ML estimates for materials that may not exist (not calculations).

ML-r2SCAN+rVV10 with HSE06 band edges predicts that Zn(0001)/Mg-terminated KMgF$_{3}$(001) has an n-type Schottky barrier of 4.55 eV.

ML-r2SCAN+rVV10 with HSE06 band edges predicts that Ag(001)/Ca-terminated CaTiO$_{3}$(010) has an n-type Schottky barrier of 1.35 eV.

ML-r2SCAN+rVV10 with HSE06 band edges predicts that Ir(111) on LaInO3(010) (orthorhombic perovskite structure) has an n-type Schottky barrier of 2.16 eV.

ML-r2SCAN+rVV10 with HSE06 band edges predicts that Al(111)/LiGaO$_{2}$(100) has an n-type Schottky barrier of 1.03 eV.

ML-r2SCAN+rVV10 with HSE06 band edges predicts that Cu(111)/LiYF$_{4}$(112) has an n-type Schottky barrier of 4.26 eV.

ML-r2SCAN+rVV10 with HSE06 band edges predicts that Nb(110)/B$_{2}$O$_{3}$(01$\bar{1}$1) has an n-type Schottky barrier of 3.16 eV.

ML-r2SCAN+rVV10 with HSE06 band edges gives Zn(0001)/Al-terminated LiAlO$_{2}$(101) an n-type Schottky barrier of 2.74 eV.

ML-r2SCAN+rVV10 with HSE06 band edges gives Pb(001) on SrSnO3(001) (orthorhombic perovskite structure) an n-type Schottky barrier of 0.22 eV.

ML-r2SCAN+rVV10 with HSE06 band edges predicts that Cd(0001)/CaWO$_{4}$(001) has an n-type Schottky barrier of 0.90 eV.

ML-r2SCAN+rVV10 with HSE06 band edges predicts that Pd(001)/ThO$_{2}$(111) has an n-type Schottky barrier of 3.06 eV.

ML-r2SCAN+rVV10 with HSE06 band edges predicts that Sc(0001) on CuAlO2(01−12) (delafossite structure) has an n-type Schottky barrier of 1.47 eV.

ML-r2SCAN+rVV10 with HSE06 band edges gives CuZn(110)/β-silicon nitride-type Si$_{3}$N$_{4}$(10$\bar{1}$0) an n-type Schottky barrier of 3.57 eV.